Machine-learning estimates, not calculations

ML-estimated r2SCAN+rVV10 predicts that a ScPd3(110) (Pm-3m)/RuB2(110) (Pmmn) junction has a work of separation of 3.8 J/m^2. ML-estimated r2SCAN+rVV10 gives BiOCl(001) (matlockite structure) covered by Au(111) (remark: this method failed a lab check: a work of adhesion's change between two substrates) a work of separation of 0.4 J/m^2. ML-estimated r2SCAN+rVV10 predicts that a Ta2Ni(110) (I4/mcm)/AgYTe2(101) (P-421m) junction (remark: this method failed a lab check: work of separation) has a work of separation of 2.3 J/m^2. ML-estimated r2SCAN+rVV10 predicts that Fm-3m K2Pt(110) on I-42d CuGaS2(110) has a work of separation of 1.1 J/m^2. ML-estimated r2SCAN+rVV10 predicts that Fd-3m ZrW2(100) on F-43m BP(110) (remark: this method failed a lab check: work of separation) has a work of separation of 3.3 J/m^2. ML-estimated r2SCAN+rVV10 gives a TiSi(001) (Pnma)/Nb4AlC3(0001) (P63/mmc) junction a work of separation of 3.8 J/m^2. ML-estimated r2SCAN+rVV10 gives an YB6(111) (Pm-3m)/Ni3S2(01-12) (R32) junction a work of separation of 2.1 J/m^2. ML-estimated r2SCAN+rVV10 predicts that a CaMg2N2(10-11) (P-3m1)/HfZrO4(101) (P-1) [baddeleyite (-101)] junction has a work of separation of 1.7 J/m^2. ML-estimated r2SCAN+rVV10 predicts that P63/mmc Co(10-11) on Aea2 Si2CN4(100) (remark: this method failed a lab check: work of separation) has a work of separation of 2 J/m^2. ML-estimated r2SCAN+rVV10 predicts that I4/m Nb5Se4(100) on P63/mmc Tc(0001) has a work of separation of 1.7 J/m^2. ML-estimated r2SCAN+rVV10 predicts that Pm-3m PrHg(100) on Pm-3m ScAl3(100) has a work of separation of 2.1 J/m^2. ML-estimated r2SCAN+rVV10 predicts that B-terminated ScB2(0001) (aluminium diboride structure) covered by NiAl(110) (remark: this method has passed no lab check, and failed one on pairs that react) has a work of separation of 4.1 J/m^2. ML-estimated r2SCAN+rVV10 predicts that a Co2Si(100) (Pnma)/KNdS2(0001) (R-3m) junction (remark: this method failed a lab check: work of separation) has a work of separation of 0.6 J/m^2. ML-estimated r2SCAN+rVV10 predicts that a Dy(10-11) (P63/mmc)/BaNiO3(10-10) (P63/mmc) junction (remark: this method failed a lab check: work of separation) has a work of separation of 4 J/m^2. ML-estimated r2SCAN+rVV10 gives a Ti3O(0001) (P-31c)/MoSe2(0001) (P63/mmc) junction (remark: this method failed a lab check: work of separation) a work of separation of 1.8 J/m^2. ML-estimated r2SCAN+rVV10 predicts that a SnO2(100) (P42/mnm)/Sr2Ta2O7(010) (Cmcm) junction has a work of separation of 0.6 J/m^2. ML-estimated r2SCAN+rVV10 gives a Cr2AlC(10-10) (P63/mmc)/PbSe(110) (Fm-3m) junction (remark: this method failed a lab check: work of separation) a work of separation of 1 J/m^2. ML-estimated r2SCAN+rVV10 gives a TiAl3(001) (I4/mmm)/CuS(0001) (P63/mmc) junction a work of separation of 2.8 J/m^2. ML-estimated r2SCAN+rVV10 gives B-terminated YB2(0001) (aluminium diboride structure) covered by Cu(001) (remark: this method has passed no lab check, and failed one on pairs that react) a work of separation of 4.5 J/m^2. ML-estimated r2SCAN+rVV10 predicts that a Ru(10-11) (P63/mmc)/Ag3Sn(001) (Pmmn) junction has a work of separation of 3.2 J/m^2. ML-estimated r2SCAN+rVV10 gives a ZrB2(10-11) (P6/mmm)/NbTe4(100) (P4/mcc) junction a work of separation of 1.2 J/m^2. ML-estimated r2SCAN+rVV10 predicts that R-3m LiPb(11-20) on I41md NbAs(001) has a work of separation of 2.3 J/m^2. ML-estimated r2SCAN+rVV10 gives P-3m1 Co2AlSi2(01-11) on Pbca PdS2(001) (remark: this method failed a lab check: work of separation) a work of separation of 1 J/m^2. ML-estimated r2SCAN+rVV10 predicts that Fd-3m MgSc2S4(110) on Pnma YF3(010) has a work of separation of 0.7 J/m^2. ML-estimated r2SCAN+rVV10 gives I4/mmm TaNi2(110) on P63/mmc C(0001) a work of separation of 0.8 J/m^2. ML-estimated r2SCAN+rVV10 gives a ThSe(100) (Fm-3m)/BaB2Se6(001) (Cmce) junction (remark: this method failed a lab check: work of separation) a work of separation of 0.6 J/m^2. ML-estimated r2SCAN+rVV10 gives an Y2C3(100) (I-43d)/YPd3(100) (Pm-3m) junction a work of separation of 2.8 J/m^2. ML-estimated r2SCAN+rVV10 predicts that MoSi-terminated Mo3Si(001) (A15 structure) covered by Re(0001) (remark: this method has passed no lab check, and failed one on pairs that react) has a work of separation of 4.9 J/m^2. ML-estimated r2SCAN+rVV10 predicts that a Th3Sb4(110) (I-43d)/MoS2(0001) (R3m) junction has a work of separation of 0.5 J/m^2. ML-estimated r2SCAN+rVV10 gives P3121 IrGe4(10-10) on Cmcm BaZnOS(010) (remark: this method failed a lab check: work of separation) a work of separation of 0.8 J/m^2. ML-estimated r2SCAN+rVV10 predicts that a Hf(0001) (P63/mmc)/Ba2OTe(001) (P4/nmm) junction (remark: this method failed a lab check: work of separation) has a work of separation of 0.9 J/m^2. ML-estimated r2SCAN+rVV10 predicts that a HfMo2(100) (Fd-3m)/BaO2(001) (I4/mmm) junction (remark: this method failed a lab check: work of separation) has a work of separation of 5.2 J/m^2.